Values estimated by a neural network for possibly hypothetical materials (not first-principles results):

Compound  Symmetry  Theory  Interband ε2 (1 eV)
Sr2La2PdPt2  C2/m  ML-r2SCAN  25
HfTi2ZnPb intermetallic  P4/mmm, tetragonal  ML-r2SCAN  33
SrIn6Ta4 intermetallic  P-6m2, hexagonal  ML-r2SCAN  39
GaRh2Ir  Cmmm  ML-r2SCAN  48
bismuth rhodium telluride (BiRh3Te2)  Cmcm, orthorhombic  ML-r2SCAN  38
La2Cu4PdAl3 intermetallic  P-4m2, tetragonal  ML-r2SCAN  36
Sr2RhSn8 intermetallic  P4/mmm, tetragonal  ML-r2SCAN  80
Cu4Mg8Y3Ge4Te  I4mm, tetragonal  ML-r2SCAN  24
Mg6MoBi2 intermetallic  P-62m, hexagonal  ML-r2SCAN  17
Mn5CP2  C2/m, monoclinic  ML-r2SCAN  33
VCoAgAl  F-43m  ML-r2SCAN  40
Ca3Fe7Cu2 intermetallic  R3m, rhombohedral  ML-r2SCAN  37
Ti2PN  R3m  ML-r2SCAN  43
dysprosium titanium niobium silicide (DyTi2NbSi3)  I-42m, tetragonal  ML-r2SCAN  29
YPt2In5 intermetallic  P21/c, monoclinic  ML-r2SCAN  37
Nb2PtZn3  P63/mmc  ML-r2SCAN  45
MgHfNiCu  F-43m  ML-r2SCAN  20
La2Al3  Fdd2  ML-r2SCAN  39
Pd2Mo6Al intermetallic  P-6m2, hexagonal  ML-r2SCAN  59
Sb3MgZn4  R-3m, rhombohedral  ML-r2SCAN  4.7
Ba2Au4Ga3Sn intermetallic  Cm, monoclinic  ML-r2SCAN  37
Ir2GeSb  Pmc21, orthorhombic  ML-r2SCAN  10
lanthanum copper germanide (La2Cu3Ge)  P63/mmc, hexagonal  ML-r2SCAN  38
yttrium copper sulfide (Y6Cu2S)  P21/c, monoclinic  ML-r2SCAN  30